Rough figures, taken from calculations and perturbed at random

[approximate DFT-HSE06] diamond cubic Si, (As_Si–As_Si) defect complex: complex binding energy (energy released on pairing) for (As_Si–As_Si) (q = 0) formed from As_Si (q = +1) + As_Si (q = +1) + 2 e⁻ = 0.26 eV